Values estimated by a neural network

Na<sub>15</sub>Ca<sub>7</sub>PaSi<sub>7</sub>O<sub>31</sub> (I-42m) was studied in ML-r2SCANh, where its electronic permittivity equals 2.63.
Within ML-r2SCAN, AgNb<sub>3</sub>O<sub>8</sub> (P2<sub>1</sub>/c) is found to have an electronic permittivity of 5.87.